Calculated results with some random noise added

At the approximate HSE06 level, interstitial H and a single F atom replacing O side by side in alpha-quartz SiO2 shows a fixed-charge binding energy (q = +2) of -0.28 eV. At the approximate HSE06 level, F at an O site next to Zn on the Ga site in β-Ga2O3 shows a binding energy for F_O(+1) + Zn_Ga(0) → F_O–Zn_Ga(+1) of 0.42 eV. At the approximate HSE06 level, a complex of La on the Hf site and Y replacing a Hf atom in HfSiO4 (I41/amd) shows a binding energy (positive if they attract) (Fermi level at the conduction band's bottom) of -0.23 eV. According to approximate HSE06, Si at an In site next to a vacancy on the O site in bixbyite In2O3 has a binding energy with pair and constituents neutral of 0.66 eV. According to approximate HSE06, the Ca-on-Hf substitution adjacent to the S-on-O substitution in monoclinic HfO2 (P21/c) has a binding energy at E_F = the conduction band's bottom of 0.4 eV. At the approximate HSE06 level, O on N's site next to a vacancy of Si in sinoite (Si2N2O) (remark: O_N–v_Si can rearrange into a lower defect; v_Si can rearrange into a lower defect) shows a binding energy associated with O_N(+1) + v_Si(0) → O_N–v_Si(+1) of 1.85 eV. At the approximate HSE06 level, one Ga atom in place of a host Si atom next to a single Sc atom replacing Si in 4H-SiC shows a binding energy (positive if they attract) (between neutral defects) of 0.67 eV. According to approximate HSE06, the Li_Al-Ti_Al complex in wurtzite AlN (P63mc) has a defect-pair binding energy for Li_Al(-2) + Ti_Al(0) → Li_Al–Ti_Al(-2) of 0.23 eV. At the approximate HSE06 level, the Zr_Al-H_i pair in alpha-Al2O3 (R-3c) shows a complex binding energy, Zr_Al(+1) + H_i(+1) → Zr_Al–H_i(+2) of -0.11 eV. At the approximate HSE06 level, the V_O-H_i pair in InGaZnO4 (P2/m) (an ordered alloy) shows a neutral complex dissociation energy of 1.1 eV. According to approximate HSE06, a complex of the N-on-S substitution and Re on the Mo sublattice at nearest-neighbour separation in molybdenite (MoS2) (P63/mmc) (remark: the donor level of Re_Mo is probably too deep) has a neutral-state association energy of 1.71 eV. At the approximate HSE06 level, the P_N-V_Ga complex in wurtzite GaN (remark: P_N–v_Ga(0) can rearrange into a lower defect; P_N–v_Ga can rearrange into a lower defect) shows a binding energy (positive if they attract) (between neutral defects) of 2.49 eV. According to approximate HSE06, a complex of the O vacancy and a vacant O site in monoclinic ZrO2 has a binding energy (attraction positive) for v_O(-1) + v_O(0) → v_O–v_O(-1) of 0.51 eV. At the approximate HSE06 level, the N_As-H_i complex in zinc-blende GaAs (F-43m) shows a binding energy of the +1 complex of 1.23 eV. At the approximate HSE06 level, Zn substituting for Sn adjacent to Sb substituting for Sn in rutile SnO2 shows a E_B (neutral) of 2.95 eV. According to approximate HSE06, Zr at an Y site beside Al substituting for Y in bixbyite Y2O3 has a binding energy of the pair in charge state -1 of 0.44 eV. According to approximate HSE06, a nearest-neighbor pair of a V_In vacancy and substitutional Be on the Ga sublattice in In0.5Ga0.5As, with In and Ga in alternate (001) planes (the real alloy is mostly random) (remark: Be_Ga–v_In(0) can rearrange into a lower defect; the host may rearrange around Be_Ga–v_In(0); Be_Ga–v_In can rearrange into a lower defect; v_In can rearrange into a lower defect) has a charge-neutral pair binding energy of 0.87 eV. At the approximate HSE06 level, a single P atom replacing Se as a nearest neighbour of P on the Se sublattice in 2H-WSe2 (P63/mmc) (remark: P_Se–P_Se(0) has its parts in two layers) shows a neutral-state association energy of -0.22 eV. At the approximate HSE06 level, the nearest-neighbour configuration of the Al vacancy and a vacancy on the As sublattice in cubic AlAs (remark: v_Al can rearrange into a lower defect) shows a E_B (neutral) of 3.02 eV. At the approximate HSE06 level, Bi in place of one Ge atom paired with S in place of one Ge atom in germanium shows a binding energy (positive if they attract) (Fermi level at the conduction band's bottom) of 1.21 eV. At the approximate HSE06 level, the O monovacancy with a single N atom replacing O as its nearest neighbour in MgO (Fm-3m) shows a binding energy (positive if they attract) (between neutral defects) of 2.2 eV. According to approximate HSE06, a vacancy left by a missing Si atom as a nearest neighbour of substitutional Ti on the Si site in beta-Si3N4 (P63/m) (remark: the host may rearrange around Ti_Si–v_Si(-1); Ti_Si–v_Si can rearrange into a lower defect; v_Si can rearrange into a lower defect) has a pair binding energy at total charge -1 of 0.38 eV. At the approximate HSE06 level, substitutional C on the N site paired with Be occupying one B site at nearest-neighbour distance in BN (F-43m) shows a binding energy for all-neutral constituents of 1.85 eV. At the approximate HSE06 level, the Cl_S-Mo_W complex in bulk 2H-WS2 shows a binding energy in the neutral charge state of 0.15 eV.